Estimates from a network trained on simulations for possibly hypothetical materials:

ML-r2SCAN+rVV10 run on monolayer α-In2Se3 (tetrahedral In down)/Ag (111) interface finished: rigid work of separation = 0.55 J/m^2
ML-r2SCAN+rVV10 run on monolayer α-In2Se3 (octahedral In down)/As (0001) interface finished: rigid work of separation = 0.29 J/m^2